Estimates, from a fitted model

For each compound: ML-estimated modulus of compression [GPa]; ML-estimated Young's modulus [gigapascals]
N$_6$O$_{28}$Si$_2$Te$_3$ | 24.3, 41
PtFeKF$_6$ | 40.6, 45
rhodium bromide (RhBr$_3$) | 23.5, 35
Co0.97Mg1.03SiO4 | 145, 190
Cr$_2$SrS$_4$ [No. 62] | 78, 100
NiCsH$_3$ [No. 221] | 22.7, 34
Ga2Fe3Ge3O12 | 172, 190
PdZn$_2$Sr$_2$S$_2$O$_2$ [No. 139] | 77, 100